Estimated by a model fitted to DFT

Q: What does ML-predicted r2SCAN+rVV10 give for the 3C-Ag(100)/monoclinic Cu2SiS3(010) interface (remark: this method failed a lab check: work of separation)?
A: The work of separation is 1.1 J/m².

Task: estimate the ML-predicted r2SCAN+rVV10 result for P4/mmm TiAl(110) on Fm-3m Au(110).
Answer: work of separation 3.3 J/m²

Q: What does ML-predicted r2SCAN+rVV10 give for the hexagonal Ti(10-10)/triclinic Mg2V2O7(001) interface (remark: this method failed a lab check: work of separation)?
A: The work of separation is 2.3 J/m².

Task: estimate the ML-predicted r2SCAN+rVV10 result for Pm-3m BaMoO3(110) on Pm-3m Ti3InN(110).
Answer: work of separation 3.4 J/m²

Task: estimate the ML-predicted r2SCAN+rVV10 result for the scheelite-type CaZnF4(001)/cubic NaF(100) interface.
Answer: work of separation 0.6 J/m²

Task: estimate the ML-predicted r2SCAN+rVV10 result for the AlB2-type YbSi2(11-20)/monoclinic Ni3Sn4(100) interface.
Answer: work of separation 2.7 J/m²

Q: What does ML-predicted r2SCAN+rVV10 give for the trigonal Ni2In3(01-11)/rutile-type RuO2(110) interface?
A: The work of separation is 1.9 J/m².

Task: estimate the ML-predicted r2SCAN+rVV10 result for the hexagonal Co(10-10)/hexagonal LaSeF(10-10) interface (remark: this method failed a lab check: work of separation).
Answer: work of separation 0.7 J/m²

Task: estimate the ML-predicted r2SCAN+rVV10 result for the trigonal Mg3Sb2(10-11)/rhombohedral RbLaS2(10-14) interface.
Answer: work of separation 0.7 J/m²

Task: estimate the ML-predicted r2SCAN+rVV10 result for Al(111) bonded to CaZrO3(001) (orthorhombic perovskite structure) (remark: this method failed a lab check: a work of adhesion's change between two substrates).
Answer: work of separation 1.2 J/m²

Q: What does ML-predicted r2SCAN+rVV10 give for the cubic ScAl3(100)/tetragonal TaMoN(001) interface?
A: The work of separation is 1.8 J/m².

Task: estimate the ML-predicted r2SCAN+rVV10 result for the trigonal PtSe2(0001)/rhombohedral NaNO3(0001) interface (remark: this method failed a lab check: work of separation).
Answer: work of separation 0.2 J/m²

Q: What does ML-predicted r2SCAN+rVV10 give for the cubic Mo3Ga(111)/cubic LaSn3(111) interface?
A: The work of separation is 3 J/m².

Q: What does ML-predicted r2SCAN+rVV10 give for Cmcm ScGe(001) on Fm-3m ZrB12(110)?
A: The work of separation is 2.9 J/m².

Task: estimate the ML-predicted r2SCAN+rVV10 result for the cubic MgPd(100)/Cu3Au-type HfIr3(100) interface.
Answer: work of separation 3.9 J/m²

Q: What does ML-predicted r2SCAN+rVV10 give for the cubic LaRh2(110)/cubic LaNi2(100) interface?
A: The work of separation is 3 J/m².

Q: What does ML-predicted r2SCAN+rVV10 give for Im-3m Nb(110) on Fm-3m NiSi2(111)?
A: The work of separation is 3.7 J/m².

Task: estimate the ML-predicted r2SCAN+rVV10 result for the cubic NaCl(110)/orthorhombic LaFeO3(100) interface.
Answer: work of separation 1 J/m²

Task: estimate the ML-predicted r2SCAN+rVV10 result for Pm-3m PrB6(111) on P-4m2 AlInP2(100) [zincblende (110)] (remark: this method failed a lab check: work of separation).
Answer: work of separation 1 J/m²

Task: estimate the ML-predicted r2SCAN+rVV10 result for the CuAu-type NbIr(101)/hexagonal WSe2(0001) interface (remark: this method failed a lab check: work of separation).
Answer: work of separation 1.2 J/m²

Q: What does ML-predicted r2SCAN+rVV10 give for the hexagonal PtSb(10-10)/cubic V3Sb(110) interface?
A: The work of separation is 3.9 J/m².

Q: What does ML-predicted r2SCAN+rVV10 give for the face-centered cubic Pb(111)/orthorhombic YGe3(001) interface?
A: The work of separation is 1.2 J/m².

Q: What does ML-predicted r2SCAN+rVV10 give for the orthorhombic RuP2(001)/triclinic In4Sn3O12(001) interface?
A: The work of separation is 1.9 J/m².

Q: What does ML-predicted r2SCAN+rVV10 give for I4/mmm TiGa3(001) on R-3m Sr3V2O8(01-12) (remark: this method failed a lab check: work of separation)?
A: The work of separation is 1.2 J/m².

Q: What does ML-predicted r2SCAN+rVV10 give for the B2 PrCd(100)/rhombohedral RbHoS2(11-20) interface (remark: this method failed a lab check: work of separation)?
A: The work of separation is 1.2 J/m².

Task: estimate the ML-predicted r2SCAN+rVV10 result for P4/mmm MnPt(110) on Cmcm SrSn(111).
Answer: work of separation 2 J/m²

Task: estimate the ML-predicted r2SCAN+rVV10 result for P63mc CdSe(0001)B on P63/mmc BN(0001).
Answer: work of separation 0.3 J/m²

Q: What does ML-predicted r2SCAN+rVV10 give for Pm-3m TiRe(111) on Fm-3m NdTe(100)?
A: The work of separation is 2.5 J/m².

Task: estimate the ML-predicted r2SCAN+rVV10 result for the tetragonal LaOF(001)/rhombohedral BaSiF6(11-20) interface.
Answer: work of separation 1 J/m²

Task: estimate the ML-predicted r2SCAN+rVV10 result for the tetragonal CrO2(101)/monoclinic ZnSiO3(100) interface (remark: this method failed a lab check: work of separation).
Answer: work of separation 1.5 J/m²

Task: estimate the ML-predicted r2SCAN+rVV10 result for Im-3m Fe(110) on C2/m In2Ge2O7(010) (remark: this method failed a lab check: work of separation).
Answer: work of separation 1.7 J/m²

Task: estimate the ML-predicted r2SCAN+rVV10 result for F-43m ZnTe(110) on Fd-3m La2Hf2O7(110).
Answer: work of separation 0.5 J/m²